Machine-learning estimates for real and hypothetical materials.

Q: What does ML-r2SCAN give for Ca7InSi4Ag8 [C2/c]?
A: The Debye temperature is 283 K.

Task: estimate the ML-r2SCAN+rVV10 result for Sr6TeSe2S3 [C2/m] (temp. 300 K).
Answer: four phonon percent of heat carrying phonons scattering 7.0